# Neural-network predictions for real and hypothetical materials

BaCaZnBi2 (Cmc21, orthorhombic) was studied in ML-r²SCAN+rVV10 (remark: without LO-TO splitting), where its top zone-centre optical mode equals 214 cm^-1.
H23PbC11I4N7 (P1, triclinic) was studied in ML-DFT (r2SCAN) (remark: without LO-TO splitting), where its top zone-centre optical mode equals 3527 cm^-1.
Within ML-r²SCAN+rVV10, TaTe2 (C2/m) (remark: without LO-TO splitting) is found to have a top zone-centre optical mode of 222 cm^-1.
Within ML-r²SCAN+U, rubidium hexafluorouranate(IV) (P-62m, hexagonal) (remark: without LO-TO splitting) is found to have a top zone-centre optical mode of 457 cm^-1.
Within ML-DFT (r2SCAN), RbLuBeF6 (P21/m) (remark: without LO-TO splitting) is found to have a top zone-centre optical mode of 863 cm^-1.
ZrCuSi (Pnma, orthorhombic) was studied in ML-DFT (r2SCAN) (remark: without LO-TO splitting), where its top zone-centre optical mode equals 377 cm^-1.
Within ML-r²SCAN0, Zn7CdSi8O24 (P-1, triclinic) (remark: without LO-TO splitting) is found to have a top zone-centre optical mode of 1158 cm^-1.
RuSi3As2 (P1, triclinic) was studied in ML-DFT (r2SCAN) (remark: without LO-TO splitting), where its top zone-centre optical mode equals 473 cm^-1.
Bi2MgZrO6 (R-3c, rhombohedral) was studied in ML-DFT (r2SCAN) (remark: without LO-TO splitting), where its top zone-centre optical mode equals 675 cm^-1.
MnMo2O6 (Pnnm) was studied in ML-DFT (r2SCAN) (remark: without LO-TO splitting), where its top zone-centre optical mode equals 805 cm^-1.
Within ML-DFT (r2SCAN), W10Ga6N (P-31m, trigonal) (remark: without LO-TO splitting) is found to have a top zone-centre optical mode of 492 cm^-1.
Ag6TiGe12 (R-3, rhombohedral) was studied in ML-DFT (r2SCAN) (remark: without LO-TO splitting), where its top zone-centre optical mode equals 248 cm^-1.
Sr2MnGeO6 (Fm-3m, cubic) was studied in ML-r²SCAN+U (remark: without LO-TO splitting), where its top zone-centre optical mode equals 784 cm^-1.
AlIn12Ga3P16 (P-1, triclinic) was studied in ML-r²SCAN+rVV10 (remark: without LO-TO splitting), where its top zone-centre optical mode equals 396 cm^-1.
ZrGe7O16 (C2, monoclinic) was studied in ML-DFT (r2SCAN) (remark: without LO-TO splitting), where its top zone-centre optical mode equals 976 cm^-1.
Bi2SeS5 (P-42m) was studied in ML-r²SCAN+rVV10 (remark: without LO-TO splitting), where its top zone-centre optical mode equals 365 cm^-1.